Estimates from a network trained on simulations for real and hypothetical materials.

When LaSi$_{5}$In$_{4}$ (#123) is calculated with ML-r2SCAN, the average speed of sound is 2.34 km s⁻¹.
When V$_{3}$TaSi$_{3}$Ge (#188) is calculated with ML-r2SCAN, the average speed of sound is 4.46 km s⁻¹.
We ran ML-r2SCAN on Ga$_{2}$Ti$_{7}$Ta$_{3}$C$_{3}$N$_{2}$ (#160) and found that its average speed of sound is 4.50 km s⁻¹.
When ordered Sr$_{0.5}$Ca$_{0.5}$Ni$_{2}$Ga (#187) is calculated with ML-r2SCAN, the average speed of sound is 2.69 km s⁻¹.
We ran ML-r2SCAN on Ag$_{2}$VAlSrSe$_{5}$ (#147) and found that its average speed of sound is 1.86 km s⁻¹.
When Ti$_{4}$C$_{2}$S (#63) is calculated with ML-r2SCAN, the average speed of sound is 5.34 km s⁻¹.
We ran ML-r2SCAN on HfCr$_{2}$Sr$_{3}$O$_{9}$ (#164) and found that its average speed of sound is 4.68 km s⁻¹.
When ordered AlSb$_{0.25}$As$_{0.75}$ (#38) is calculated with ML-r2SCAN+rVV10, the average speed of sound is 3.54 km s⁻¹.
We ran ML-r2SCAN on GaZn$_{2}$Sc$_{3}$ (#123) and found that its average speed of sound is 3.51 km s⁻¹.
We ran ML-r2SCAN on Mg$_{6}$NbTi$_{5}$ (#71) and found that its average speed of sound is 3.71 km s⁻¹.
We ran ML-r2SCAN on GaHf$_{2}$ (#194) and found that its average speed of sound is 2.54 km s⁻¹.
We ran ML-r2SCAN on Sc4Pt2Ta5 (P2/m) and found that its average speed of sound is 2.37 km s⁻¹.
We ran ML-r2SCAN on BiIn$_{2}$Y$_{5}$ (#164) and found that its average speed of sound is 2.36 km s⁻¹.
We ran ML-r2SCAN on Sm3ScO6 (R-3, #148) and found that its average speed of sound is 3.38 km s⁻¹.
When La2MnGa7 (P4mm) is calculated with ML-r2SCAN, the average speed of sound is 2.67 km s⁻¹.
When Bi$_{3}$YSe$_{6}$ (#11) is calculated with ML-r2SCAN+rVV10, the average speed of sound is 1.70 km s⁻¹.
When Sn$_{3}$GaRb$_{6}$TeBr$_{19}$ (#4) is calculated with ML-r2SCAN, the average speed of sound is 1.43 km s⁻¹.
We ran ML-r2SCAN on Ni$_{2}$Cr$_{2}$Te (#187) and found that its average speed of sound is 2.57 km s⁻¹.
We ran ML-r2SCAN+rVV10 on C$_{8}$H$_{12}$F$_{6}$N$_{4}$O$_{6}$S$_{2}$Cu (#2) and found that its average speed of sound is 2.08 km s⁻¹.
When Ir$_{2}$LuSi (#141) is calculated with ML-r2SCAN, the average speed of sound is 2.58 km s⁻¹.
We ran ML-r2SCAN+U on K2BaMnTa2O8 (P-3m1) and found that its average speed of sound is 3.34 km s⁻¹.
When Al$_{5}$Mn$_{6}$V (#71) is calculated with ML-r2SCAN, the average speed of sound is 3.78 km s⁻¹.
When CaB$_{2}$MoO$_{6}$ (#9) is calculated with ML-r2SCAN+U, the average speed of sound is 4.01 km s⁻¹.
When PtCoHf$_{6}$ (#123) is calculated with ML-r2SCAN, the average speed of sound is 2.13 km s⁻¹.
We ran ML-r2SCAN on Sn$_{3}$Ni$_{4}$ScSr$_{2}$ (#115) and found that its average speed of sound is 2.45 km s⁻¹.
When SnCo$_{13}$Sr$_{6}$ (#156) is calculated with ML-r2SCAN, the average speed of sound is 2.22 km s⁻¹.
When C$_{7}$H$_{6}$BrN$_{5}$ (#2) is calculated with ML-r2SCAN+rVV10, the average speed of sound is 1.95 km s⁻¹.
When Cr$_{3}$V$_{2}$O$_{8}$ (#2) is calculated with ML-r2SCAN+U, the average speed of sound is 4.93 km s⁻¹.
When InCoMn$_{2}$C (#123) is calculated with ML-r2SCAN, the average speed of sound is 3.53 km s⁻¹.
We ran ML-r2SCAN+rVV10 on Se$_{6}$H$_{2}$Ag$_{2}$N$_{2}$O$_{4}$ (#78) and found that its average speed of sound is 1.69 km s⁻¹.
We ran ML-r2SCAN on Zn$_{3}$LiGe$_{2}$Br$_{9}$ (#188) and found that its average speed of sound is 1.63 km s⁻¹.
We ran ML-r2SCAN on Cs4Te7SO26 (C222) and found that its average speed of sound is 2.69 km s⁻¹.